Neural-network predictions for materials that may not exist:

Formula, Space group, Case, Theory, Remark, Result
In4Se3S, Pmn21, -, ML-r²SCAN+rVV10, without LO-TO splitting, highest Γ-point phonon frequency 287 cm-1
Bi₂Mo₂O₅(MoO₃)₂, P2₁/c, "N replacing O (NO), in the growth that favours it most", ML-r²SCAN with HSE06 band edges, further charges may be stable, energy of defect formation with the Fermi level at the gap centre 1.48 eV